Machine-learning estimates, not calculations

[estimated r2SCAN+rVV10] film of CsCl-type NdCd(100) on fluorite ThO2(110) (remark: this method failed a lab check: work of separation): work of separation = 1.75 J/m²
[estimated r2SCAN+rVV10] Pnma Ni2Ge(100) on P4/mbm Hf3Ge2(100): work of separation = 4.22 J/m²
[estimated r2SCAN+rVV10] film of tetragonal Mo5Ge3(100) on orthorhombic TiSi(210): work of separation = 2.3 J/m²
[estimated r2SCAN+rVV10] film of rhombohedral Ni3C(10-14) on tetragonal CuGaSe2(110) (remark: this method failed a lab check: work of separation): work of separation = 2.35 J/m²
[estimated r2SCAN+rVV10] Pmn21 AgCd2GaS4(110) on Pmn21 Cu2MgSiSe4(110): work of separation = 0.78 J/m²
[estimated r2SCAN+rVV10] film of rhombohedral PdCoO2(0001) on tetragonal BiOBr(001) (remark: this method failed a lab check: work of separation): work of separation = 1.22 J/m²
[estimated r2SCAN+rVV10] P41212 Ti5Si4(001) on Pnma BaH2(001) (remark: this method failed a lab check: work of separation): work of separation = 1.5 J/m²
[estimated r2SCAN+rVV10] film of monoclinic Pd7Se2(001) on orthorhombic PtGe(011): work of separation = 2.45 J/m²
[estimated r2SCAN+rVV10] film of tetragonal MoO2(100) on tetragonal Ga2AsP(100) [zincblende (110)] (remark: this method failed a lab check: work of separation): work of separation = 0.64 J/m²
[estimated r2SCAN+rVV10] Fm-3m Au(111) on Imma BaAg2(011): work of separation = 1.77 J/m²
[estimated r2SCAN+rVV10] film of rhombohedral PdCoO2(0001) on cubic SnTe(110) (remark: this method failed a lab check: work of separation): work of separation = 2.59 J/m²
[estimated r2SCAN+rVV10] film of fcc Al(111) on tetragonal Ta2Ni(211): work of separation = 4.16 J/m²